Formula, Space group, Case, Theory, Remark, Result
AgHg2InTe4, "I-42m, #121", "Ag_Hg + Hg_Ag antisite pair, charge: 0", ML-r2SCAN+rVV10, -, energy required to interchange two atoms on nearby lattice sites 0.10 eV
Co2FeRhO6, "R3, #146", 300 K, ML-r2SCAN+U, -, lattice thermal conductivity without isotope scattering 23.8 W/mK
ThMn2SiC, Cmcm, -, ML-PBEsol, -, E_form -0.47 eV atom⁻¹
Tb2S3, "Pnma, #62", F(S), ML-DD-RSH-CAM, further charges may be stable; 4f levels left out, ε(+/0) − Ev 1.43 eV
LaPO4, "I4_1/amd, #141", "H(i), at the defect's most favorable μ limit", ML-r2SCAN with HSE06 band edges, further charges may be stable, ΔHf (EF = E_VBM + Eg/2) 1.83 eV
wolframite-type GaNbO4, -, W(Nb), ML-DD-RSH-CAM, further charges may be stable, ε(+/0) − Ev 4.25 eV
Ni(111) on CaWO4(112) (scheelite structure), -, -, ML-r2SCAN+rVV10 with HSE06 band edges, -, n-SBH 1.42 eV
K3Cr6O4F8, "P-42m, #111", (001)-oriented surface, ML-r2SCAN, -, γ_surf 0.31 J m-2
V2O5, "C2/c, #15", "(001)-oriented surface, from the bulk band edges", ML-HSE06, -, IP 9.04 eV
non-crystalline W62Ni30P8 (at.%), -, -, ML-r2SCAN, a learned potential made the glass, formation energy relative to the pure elements 0.20 eV atom⁻¹
CaAgBi2, P4/nmm, (001) surface, ML-r2SCAN, -, vacuum work function 4.44 eV
Pnma Pt3Ge2(101) on P63/mmc Ru(0001), -, -, ML-r2SCAN+rVV10, this method failed a lab check, work of separation per unit area 3.75 J m-2
Ag2ZnI4, "Pmn2_1, #31", -, ML-r2SCAN+rVV10, -, bulk modulus B 19.5 GPa
Al2CO, "I-42d, #122", "(001)-oriented surface, from the bulk band edges", ML-r2SCAN, -, IP 5.49 eV
two-layer LiNH3Sb, -, -, ML-r2SCAN+rVV10, this method failed a lab check, separation energy per unit area 0.309 J m-2
amorphous Hf18Te67P15, -, -, ML-r2SCAN+rVV10, a learned potential made the glass, formation energy relative to the pure elements -0.26 eV atom⁻¹
In2O3-Ga2O3-ZnO glass (molar ratio 40.3:21:38.7), -, -, ML-r2SCAN+rVV10, a learned potential made the glass, elastic modulus 105 GPa
YBi7Ge8Te20, "P3m1, #156", -, ML-r2SCAN, -, "lattice contribution to the thermal conductivity at 300 K (directional average, single isotope per element, r2SCAN + BTE) 0.99 W/mK"
amorphous Ag42Te58, -, -, ML-r2SCAN+rVV10, a learned potential made the glass, density (d) 7.31 g/cc
GaNiSn, I213, -, ML-r2SCAN, -, G-modulus 45.7 GPa
Ta0.5Tm0.5O1.71N0.19–Si3Ge interface, -, -, ML-r2SCAN with hybrid band edges, a learned potential made the glass; this method failed a lab check; 4f levels left out, conduction band offset ΔEc (positive if lower in the semiconductor) 1.23 eV
Sn3Al2Si6O18, P6/mcc, at 300 K, ML-r2SCAN, -, lattice thermal conductivity without isotope scattering 3.4 W/mK
HfTiO4, "I4_1md, #109", "(110)-oriented surface, from the bulk band edges", ML-HSE06, -, IP 8.46 eV
Hf3Sc6Co2Ni7, "Immm, #71", -, ML-r2SCAN, -, estimated band gap 0.00 eV
ScB7N8, Cm, -, ML-r2SCANh, without LO-TO splitting, maximum zone-center phonon frequency (no LO-TO splitting) 1364 cm^-1
MgSiAs2, "P-4m2, #115", -, ML-r2SCAN, without LO-TO splitting, maximum zone-center phonon frequency (no LO-TO splitting) 404 cm^-1
Si solute in Co at 850 K, -, -, ML-r2SCAN, -, grain-boundary segregation free energy ΔG_seg -0.28 eV
TmV2O6, Cm, -, "ML-r2SCAN+U, with HSE06's ε∞", -, static relative permittivity 18.9
"tetragonal Ba2HfS4(001)/orthorhombic AlInN2(110) [wurtzite (10-10)] heterojunction, fit 2", -, -, ML-r2SCAN+rVV10 with HSE06 band edges, -, valence band offset ΔEv (positive if lower in the substrate) -0.07 eV
amorphous Si67Zr17Al9Mg7 oxynitride with 39% N, -, -, ML-r2SCAN+rVV10, a learned potential made the glass, formation energy relative to the pure elements -2.29 eV atom⁻¹
Sc2SnS4, Fd-3m, (310) surface, ML-r2SCAN, -, γ_surf 0.50 J m-2
Ba3AlNbO7, P-1, -, ML-r2SCAN+U, -, effective mass of electrons 2.06 m0